* amorphous IGZO (In:Zn:Ga = 45:29:26): ML-DFT-r2SCAN (remark: a learned potential made the glass) static dielectric constant 14.2
* amorphous Ga66Hf34 oxide: ML-DFT-r2SCAN (remark: a learned potential made the glass) static dielectric constant 13.8
* amorphous gallium-germanium-arsenic-selenium (13 at.% Ga, 41 at.% Ge, 38 at.% As and 8 at.% Se): ML-DFT-r2SCAN (remark: a learned potential made the glass) static dielectric constant 20.4
* amorphous Si₃₆.₂B₅.₉O₁₁.₆N₄₆.₄: ML-DFT-r2SCAN (remark: a learned potential made the glass) static dielectric constant 7.40